The numbers that follow are not calculations or measurements: all are machine-learned estimates of what the specified method would give. Some random noise has been added.

Note that the surrogate HSE06 interstitial detachment energy (cost of moving the added interstitial far from the cluster, all species neutral) for Mo at an interstitial site added to the vacancy-dopant cluster As2V in germanium is about 2.9 eV.
The predicted pair binding energy for one Li atom in place of a host Y atom as a nearest neighbour of the Sc interstitial in bixbyite Y2O3 (remark: all defects neutral), using surrogate HSE06, is 9.1 eV.
The predicted impurity-modified work of separation for Pb(001) on TaSi2(11-21) (C40 structure) with a sheet density of 9.6e14 Mg atoms per cm² trapped beneath the film (remark: this method has passed no lab check, and failed one on pairs that react), using surrogate r2SCAN+rVV10, is 1.4 J/m2.
For one Y atom in place of a host Ge atom adjacent to substitutional La on the Si site in SiGe, ordered as zinc blende (the real alloy is random), the neutral complex binding energy expected from surrogate HSE06 is 2.08 eV.
Turning to a single Ta interstitial paired with interstitial N at nearest-neighbour distance in germanium, the surrogate HSE06 complex binding energy (sum of the two neutral formation energies minus that of the neutral pair) amounts to 2.64 eV.
In surrogate r2SCAN, the bulk-to-interface transfer energy (dopant energy at the best interface site minus that in the semiconductor) associated with one Sc atom in an interstitial position at the interface of Si(111) with an overlayer of Mg (remark: an idealized interface) is -0.42 eV.
The entry for a single W interstitial at the junction of amorphous Hf0.7Al0.3O1.59N0.18 and SiGe(001) (remark: an idealized interface; a learned potential made the glass) records the surrogate r2SCAN dopant segregation energy (best interface site relative to the semiconductor interior, negative if the interface is preferred) as 0.5 eV.
Applied to an interface holding 9.4e14 atoms/cm² of S between Cu(111) and lithium metasilicate-type Li2SiO3(100) (remark: not checked against measurements), surrogate r2SCAN gives the relaxed separation work (lower of the values for leaving the impurity on the film or on the substrate) as about 0.1 J/m².
For an interstitial Fe atom at the interface between Pb and Si(111) (remark: an idealized interface), we find the surrogate r2SCAN segregation energy (minimum dopant energy over interface sites minus its energy within the semiconductor) to be -0.76 eV.
In surrogate HSE06, the pair stabilization energy (energy saved by combining two neutral defects into a neutral complex) associated with HfSiO4 with B at an interstitial site sitting right next to the Ni_i defect is 0.79 eV.
Applied to a single Ti interstitial added to the dopant-decorated vacancy BeV in germanium, surrogate HSE06 gives the incremental binding energy (separate cluster and interstitial minus the combined complex, all neutral) as 3.4 eV.
